Approximate values: calculated results with some random noise added.

Note that the approximate DFT-r2SCAN band offset shift (In<sub>0.25</sub>Ga<sub>0.75</sub>As − GaAs) for Al in place of Ga or In at the interface of In0.25Ga0.75As on GaAs(001) (0.78×10¹⁴ per cm²) is about 0.0 eV.
The predicted band offset shift (In<sub>0.25</sub>Ga<sub>0.75</sub>N − GaN) for the In<sub>0.25</sub>Ga<sub>0.75</sub>N/GaN(0001) heterojunction with an interfacial Cl interstitial (2.85 x 10^14 cm^-2), using approximate DFT-HSE06, is about 1.01 eV.
System: O as an interstitial at the interface of GaP on Si(001) (0.84×10¹⁴ per cm²); functional: approximate DFT-r2SCAN; band line-up shift (GaP minus Si): about 0.01 eV.
For the band offset shift (AlAs − GaAs) for In substituting for Al or Ga at the AlAs/GaAs(001) interface (0.78 x 10^14 cm^-2), the approximate DFT-r2SCAN value is 0.0 eV.
If approximate DFT-HSE06 is used for Te substituting for N at the Al<sub>0.25</sub>Ga<sub>0.75</sub>N/GaN(0001) heterointerface (2.85 x 10^14 cm^-2), the resulting band offset shift (Al<sub>0.25</sub>Ga<sub>0.75</sub>N − GaN) is about 0.09 eV.
The value we adopt for the approximate DFT-r2SCAN band offset shift (In<sub>0.25</sub>Ga<sub>0.75</sub>N − GaN) of Cd substituting for Ga or In at the In<sub>0.25</sub>Ga<sub>0.75</sub>N/GaN(0001) interface (2.85 x 10^14 cm^-2) (remark: a nearly equal site gives another shift) is 0.20 eV.
Based on approximate DFT-r2SCAN, the band offset shift (AlN − GaN) for In substituting for Al or Ga at the AlN/GaN(0001) interface (0.71 x 10^14 cm^-2) is estimated at about -0.02 eV.
Approximate DFT-r2SCAN puts the band line-up shift (Si<sub>0.75</sub>Ge<sub>0.25</sub> minus Si) for Sn_Ge or Sn_Si at the Si<sub>0.75</sub>Ge<sub>0.25</sub>/Si(001) interface (0.42 x 10^14 cm^-2) (remark: the alloy is an ordered stand-in) at about 0.0 eV.
Result for Sb substituting for N at the Al<sub>0.25</sub>Ga<sub>0.75</sub>N/GaN(0001) heterointerface (2.85 x 10^14 cm^-2), approximate DFT-HSE06 level, band offset shift (Al<sub>0.25</sub>Ga<sub>0.75</sub>N − GaN): about -0.18 eV.
When P substituting for Sb at the InAs/GaSb(001) heterointerface (1.33 x 10^14 cm^-2) is treated with approximate DFT-HSE06, the band offset shift (InAs − GaSb) is about 0.0 eV.
For the band offset shift (In<sub>0.5</sub>Al<sub>0.5</sub>P − In<sub>0.5</sub>Ga<sub>0.5</sub>P) of O substituting for P at the In<sub>0.5</sub>Al<sub>0.5</sub>P/In<sub>0.5</sub>Ga<sub>0.5</sub>P(001) heterointerface (1.55 x 10^14 cm^-2), approximate DFT-HSE06 yields 0.0 eV.
For reference, the approximate DFT-HSE06 band offset shift (Al<sub>0.5</sub>Ga<sub>0.5</sub>As − GaAs) for Cl as an interstitial at the interface of Al0.5Ga0.5As on GaAs(001) (1.56×10¹⁴ per cm²) is about 0.1 eV.
